All values below are estimates from a machine-learned model of what the named method would give, not calculations or measurements. Some random noise has been added.

The ML-HSE06 trapping energy (energy released when the neutral cluster binds one more neutral interstitial) for interstitial F attached to a vacancy decorated with two Se on adjacent substitutional sites in Ge is 1.59 eV.
Next is a single Pd interstitial bound to a complex of one vacancy and three Te on adjoining lattice sites in Ge (Fd-3m), where ML-HSE06 puts the attachment energy (one extra neutral interstitial joining a neutral cluster, positive if bound) at 1.2 eV.
ML-HSE06 puts the association energy (energy released on pairing, with all species neutral) for a pair of adjacent defects in SiGe comprising Ru occupying one Ge site and the O interstitial at 0.2 eV.
If you need the pairwise binding energy for an extra Hf atom between lattice sites and the Re-on-Si substitution on neighbouring sites in silicon (remark: all defects neutral), ML-HSE06 gives 2.1 eV.
The ML-HSE06 value of the incremental interstitial binding energy for the As4V cluster in germanium with an interstitial Pd atom attached (remark: all defects neutral) is 2.10 eV.
For the Mo_i defect added to a vacancy whose nearest neighbours include four Zn in Ge (Fd-3m) (remark: all defects neutral), we find the ML-HSE06 interstitial-to-cluster binding energy to be about 2.22 eV.
Going by ML-HSE06, the attachment energy (one extra neutral interstitial joining a neutral cluster, positive if bound) for the complex formed when the S_i defect joins a vacancy with four Mg on neighbouring lattice sites in Si should be 5.0 eV.
Result for H substituting for Si and the W-on-Ge substitution in adjacent positions in the SiGe, ordered as zinc blende (the real alloy is random) lattice, ML-HSE06 level, neutral-pair binding energy (positive when the pair is more stable than its separate neutral parts): about 2.2 eV.
Here the complex binding energy (sum of the two neutral formation energies minus that of the neutral pair) for the nearest-neighbour configuration of a single Au atom replacing Si and In substituting for Ge in SiGe, ordered as zinc blende (the real alloy is random) is given by ML-HSE06 as 0.7 eV.
The ML-HSE06 data give the pair stabilization energy (energy saved by combining two neutral defects into a neutral complex) for SiGe containing Pt at an interstitial site and an extra Ag atom between lattice sites as nearest neighbours as 1.0 eV.
The short answer is that the ML-HSE06 total binding energy for a monovacancy with three As and one Be substituted in its first shell in germanium (remark: all defects neutral) is 5.4 eV.
This section concerns the 1NN complex of Zn occupying one Ge site with Sr at a site normally held by Si in SiGe, ordered as zinc blende (the real alloy is random), whose binding energy (separated minus paired, all defects neutral) in ML-HSE06 is about 1.8 eV.
For reference, the ML-HSE06 sequential binding energy (energy with which the preformed neutral cluster holds one further neutral interstitial) for the Hf_i defect attached to a single Zn2V defect in Ge (Fd-3m) is 2.5 eV.
